Rough figures, taken from calculations and perturbed at random

monoclinic HfO2, one Sr atom in place of a host Hf atom and La on the Hf sublattice on neighbouring sites / approximate HSE06 (remark: the host may rearrange around La_Hf–Sr_Hf(0); the host may rearrange around Sr_Hf(0)) / neutral-state association energy: 0.69 eV
rutile SnO2, Nb on the Sn site next to Sb replacing a Sn atom / approximate HSE06 / binding energy (positive if they attract) (Nb_Sn(+1) + Sb_Sn(+1) → Nb_Sn–Sb_Sn(+2)): -0.15 eV
HfSiO4 (space group I41/amd), P occupying one Si site as a nearest neighbour of Si on the Hf sublattice / approximate HSE06 (remark: P_Si–Si_Hf(-5) can rearrange into a lower defect; P_Si–Si_Hf(-5) may not be converged; some electrons of P_Si(-3) may be the host's own) / reaction energy gain for P_Si(-3) + Si_Hf(-2) → P_Si–Si_Hf(-5): 1.07 eV
4H-SiC (space group P63mc), complex of a single Ga atom replacing Si and Cl substituting for C at nearest-neighbour separation / approximate HSE06 / binding energy (positive if they attract) (between neutral defects): 3.69 eV
cubic BN, substitutional Mg on the B site adjacent to a single S atom replacing N / approximate HSE06 / fixed-charge binding energy for Mg_B(0) + S_N(+1) → Mg_B–S_N(+1): -0.3 eV
wurtzite ZnO (space group P63mc), Cl atom occupying an O site paired with a V_O vacancy / approximate HSE06 / complex binding energy, Cl_O(+1) + v_O(0) → Cl_O–v_O(+1): 0.09 eV
rhombohedral LaAlO3, Ca-on-La substitution paired with the Mg_Al substitutional defect at nearest-neighbour distance / approximate HSE06 / association energy for Ca_La(-1) + Mg_Al(-1) → Ca_La–Mg_Al(-2): 0.16 eV
zinc-blende GaAs, H interstitial next to an extra, interstitial H atom / approximate HSE06 / binding energy with pair and constituents neutral: 3.5 eV
wurtzite GaN, nearest-neighbour configuration of one C atom in place of a host N atom and Fe at a site normally held by Ga / approximate HSE06 / fixed-charge binding energy (q = 0): 0.7 eV
zinc-blende GaP, complex of a vacancy on the Ga sublattice and the Te_P substitutional defect at nearest-neighbour separation / approximate HSE06 (remark: v_Ga can rearrange into a lower defect) / binding energy (positive if they attract) (Te_P(+1) + v_Ga(-3) → Te_P–v_Ga(-2)): 2.25 eV
diamond-cubic Ge (space group Fd-3m), carbon at a germanium site next to a hydrogen atom at an interstitial site / approximate HSE06 / binding energy (positive if they attract) (between neutral defects): 1.6 eV
β-Ga2O3, vacancy of O next to interstitial H / approximate HSE06 (remark: the atom fills the vacancy) / Fermi-level-dependent binding energy at the conduction band's bottom: 0.26 eV
bixbyite In2O3, In vacancy and Ga on the In sublattice side by side / approximate HSE06 / binding energy (positive if they attract) (Ga_In(0) + v_In(0) → Ga_In–v_In(0)): 0.65 eV
HfZrO4 (space group Pc), nearest-neighbor pair of Ga replacing a Hf atom and C substituting for O, an ordered alloy / approximate HSE06 / binding energy (positive if they attract) (C_O(-2) + Ga_Hf(-1) → C_O–Ga_Hf(-3)): 0.14 eV
beta-Si3N4 (space group P63/m), 1NN complex of P at a site normally held by Si with the O_N substitutional defect / approximate HSE06 (remark: some electrons of O_N–P_Si(-4) may be the host's own; O_N–P_Si(-4) may not be converged; the host may rearrange around O_N(-3); some electrons of O_N(-3) may be the host's own; some electrons of P_Si(-3) may be the host's own) / binding energy when E_F lies at the conduction band's bottom: -0.17 eV
wurtzite AlN, nearest-neighbor pair of a missing Al atom and Sc in place of one Al atom / approximate HSE06 (remark: Sc_Al–v_Al can rearrange into a lower defect; v_Al can rearrange into a lower defect) / pair binding energy (Sc_Al(0) + v_Al(0) → Sc_Al–v_Al(0)): 0 eV